Machine-learning estimates, not calculations

ThSiO4(100) on top of Y3TaO7(110) by ML-r2SCAN+rVV10 → work of separation per unit area 2 J/m2
As2Te3(001) on top of ZnF2(100) by ML-r2SCAN+rVV10 → work of separation per unit area 0.3 J/m2
PtSi(101) on top of HfH2(101) by ML-r2SCAN+rVV10 → work of separation per unit area 2.7 J/m2
Bi4Se3(0001) on top of Bi3Se4(0001) by ML-r2SCAN+rVV10 → work of separation per unit area 0.4 J/m2